Surrogate-model predictions

B4 ZnO, interstitial Co atom immediately neighbouring a vacancy left by a missing Zn atom by ML-HSE06 => binding energy with pair and constituents neutral 5.77 eV
α-quartz SiO2, complex of Mg on the Si site and interstitial O by ML-predicted HSE06 => binding energy of the pair in charge state -2 0.6 eV
zinc-blende SiGe, P replacing a Ge atom next to an extra, interstitial K atom, an ordered alloy by ML-HSE06 => fixed-charge binding energy for P_Ge(+1) + K_i(+1) + 2 e⁻ → P_Ge–K_i(0) 0.27 eV
tungstenite (WS2) (P63/mmc), La on the W sublattice as a nearest neighbour of a single Ca atom replacing W by ML-estimated HSE06 => binding energy of the complex formed via Ca_W(-2) + La_W(-1) → Ca_W–La_W(-3) -0.42 eV